Surrogate-model predictions for real and hypothetical materials:

[ML-DFT (r2SCAN)] Ir₅Cu (C2/m, No. 12): product of resistivity and electron mean free path along the least favourable axis = 10.0 ×10⁻¹⁶ Ω m²
[ML-r²SCAN+rVV10 with HSE06 band edges] hafnium nitride bromide (HfNBr) (R3̄m, No. 166), missing Br atom (v(Br)) (remark: further charges may be stable): transition level ε(+1/0) measured down from the CBM = 0.16 eV
[ML-DFT (r2SCAN)] NaCrPd5AuSe11 (P21/m): minimum plasma frequency = 0.88 eV
[ML-DFT (r2SCAN)] Rh₃Te₂ (Ibam, No. 72): Fermi-level density of states = 0.543 per eV per atom